Crystal & Symmetry & System & Theory & Remark & Result \\
\hline
amorphous Sc-doped La2O3 (14 cation % Sc) & - & - & ML-r2SCAN with HSE06's shift & a learned potential made the glass; this method failed a lab check & predicted Tauc bandgap E_g 4.95 eV \\
I-42m Ag2BaGeS4(100) on I4/mmm SnF4(001) & - & - & ML-r2SCAN+rVV10 with HSE06 band edges & - & valence band lineup (Ag2BaGeS4 measured from SnF4) 5.36 eV \\
Pt2ZnIn & I4/mmm & - & ML-r²SCAN & - & predicted band-gap energy 0.00 eV \\
V4Pt5Zn & P4/mmm & - & ML-r²SCAN & - & plasma energy 3.85 eV \\
CaRu on amorphous SiO2 & - & - & ML-r²SCAN & a learned potential made the glass; this method failed a lab check & effective work function 3.01 eV \\
P63mc CdS(10-10) covered by Pmmn CuTe(001) & - & - & ML-r2SCAN+rVV10 & this method failed a lab check & separation work 0.29 J/m2 \\
KTaO3–BiGaO3 heterointerface, pseudomorphic on BaHf0.25Ti0.75O3(001) & - & - & an ML model of a dielectric-dependent hybrid + SOC & this method failed a lab check & valence band lineup (KTaO3 measured from BiGaO3) -0.86 eV \\
amorphous Ge-Se-Si-S (23 at.% Se, 22 at.% Si and 10 at.% S, balance Ge) & - & - & ML-r2SCAN+D3 & a learned potential made the glass & E_form -0.10 eV atom⁻¹ \\
Hf2B2O7 & Pnma & - & ML-r2SCAN+U & - & modulus of elasticity in shear 116 GPa \\
Ca6AcTa12NbO26 & P-1 & (01-1) surface, from the bulk band edges & ML-r²SCAN & - & ionization potential (IP) 3.19 eV \\
Ni14Pd6Ru3Au7(001) & P42/mnm & - & ML-r²SCAN & - & ΔE_H2O* (r2SCAN) -0.35 eV \\
CuB2O4 & P-1 & - & ML-r2SCAN+U & - & E_f -2.10 eV atom⁻¹ \\
Cr6AuV & P4/mmm & - & ML-r²SCAN & - & plasma energy 2.78 eV \\
Ni(111) bonded to Si-terminated W5Si3(110) & - & - & ML-r2SCAN+rVV10 & this method failed a lab check & ideal work of separation (W_sep) 4.00 J/m2 \\
Rh(001) on O-ended PdCoO2(0001) (delafossite structure) & - & - & ML-r2SCAN+rVV10 & this method failed a lab check & ideal work of separation (W_sep) 3.29 J/m2 \\
Na2PbO2 & C2/c & - & ML-r²SCAN & - & effective mass of electrons 0.66 mₑ \\